# Surrogate-model predictions for known or invented materials (not simulated directly)

At the ML-r2SCAN+rVV10 with HSE06 band edges level, Fm-3m Na2Se(111) on P4mm PbTiO3(100) shows a ΔE_v (Na2Se relative to PbTiO3) of 0.91 eV. At the ML-r2SCAN with hybrid band edges level, P0.7La0.3O2.2 in contact with Si (remark: a learned potential made the glass; this method failed a lab check) shows a conduction band offset (CBO, P0.7La0.3O2.2 minus Si) of 3.65 eV. At the ML-PBEsol level, hexagonal NbDyB4(10-10) surface [P6/mmm] shows a surface energy σ of 3.05 J m⁻². According to ML-r2SCAN with HSE06 band edges, Ti2N on diamond(110) (remark: this method failed a lab check) has an n-type SBH of 4.34 eV. At the ML model of the study of adsorption in HSE06+D4 (starting from r2SCAN+rVV10's structures) level, tetragonal Al2GeAs(110) surface [I-42d] shows an energy of adsorption of oxygen from D4-corrected HSE06 of -0.75 eV. According to ML-r2SCAN, KS2O3 [Cc] has an electron effective mass of 9.3 m0. At the ML-r2SCAN level, orthorhombic Er6Hf3Ge6Rh [Cmcm] shows a free-carrier plasma frequency of 2.03 eV. According to ML-r2SCAN, Ba7CaGd7TlO20 [F-43m] has a shear modulus of 42.0 GPa. According to ML-r2SCAN+rVV10, CuPdBr4 [Pbam] has a predicted band gap of 0.61 eV. According to ML-r2SCAN with HSE06 band edges, La on Hg's site in MgHgSi2P4 [I-4] (remark: further charges may be stable) has a (0/+) thermodynamic transition level above the valence band edge of 2.02 eV. According to ML-r2SCAN, CaRh5In4 [C2/m] has an intrinsic resistivity at 300 K of 10.9 μΩ·cm. According to ML-r2SCAN, monoclinic HgCd3Ca4Te6O2 [P21] has a high-frequency relative permittivity of 6.63. According to ML-HSE06, amorphous As59Ta31Sc10 oxynitride with 22% N (remark: a learned potential made the glass) has a predicted gap with tail states of 3.44 eV. According to ML-r2SCAN+rVV10, orthorhombic ScAlO3 (110) on top of L12 CuAu3 (110) (remark: this method failed a lab check) has a work of separation per unit area of 1.45 J m⁻². At the ML-r2SCAN+rVV10 level, cubic CaTe (100) on top of hexagonal CrSi2 (10-10) (remark: this method failed a lab check) shows a work of separation per unit area of 1.22 J m⁻². At the ML-r2SCAN level, the (001) surface of Nb3Ru5 [Cmmm] shows an E_vac − E_F of 4.38 eV. At the ML-r2SCAN level, a neutral P vacancy in Hf2ZnP [P63/mmc] (P-rich) shows a formation enthalpy of 4.39 eV. At the ML-r2SCAN level, a dilute Ti impurity in cubic iridium [Fm-3m] shows a solution energy referenced to the solute's elemental chemical potential of -2.86 eV. According to ML-r2SCAN+rVV10, the (010) surface of Na3TlBr6 [P21/c] (from the bulk band edges) has a valence band maximum below the vacuum level of 7.30 eV. According to ML-r2SCAN+rVV10, P6422 TaSi2(0001) on Pnma NdBO3(100) (remark: this method failed a lab check) has a work of separation per unit area of 1.39 J m⁻². At the ML-r2SCAN+rVV10 on a learned potential's paths level, S migration by the vacancy mechanism in MgBeS2 [P-4m2] (charge: -2, path: the easiest) shows a migration barrier of 1.28 eV. At the ML-r2SCAN+rVV10 with HSE06 band edges level, Zr(0001) on Al-ended LiAlO2(101) (γ-LiAlO2 structure) shows an n-type SBH of 2.36 eV. According to ML-r2SCAN, a-Al0.58Ta0.42O1.92 (remark: a learned potential made the glass) has a predicted gap with tail states of 3.82 eV. According to ML-r2SCAN+rVV10 with HSE06 band edges, monoclinic HfTe3 (10-1) deposited on tetragonal TlAlF4 (001) (remark: this method failed a lab check) has an n-type SBH of 2.93 eV.